Neural-network predictions for real and hypothetical materials.

Within ML-r2SCAN+rVV10, I4/mmm La2BiO2(101) on Cmcm AgCuS(100) (remark: this method failed a lab check) is found to have a work of separation W_sep of 1.2 J/m2.
hexagonal Cr2AlC(0001) on cubic Th(100) was studied in ML-r2SCAN+rVV10 (remark: this method failed a lab check), where its work of separation W_sep equals 3.5 J/m2.